{"compound": "LiTlMnBr4", "space_group": "I-4", "method": "ML-r²SCAN+U+rVV10", "ΔE to next VB (same spin) [eV]": 0.071}
{"compound": "NaCr5S8", "space_group": "Cm", "method": "ML-r²SCAN", "ΔE to next VB (same spin) [eV]": 0.065}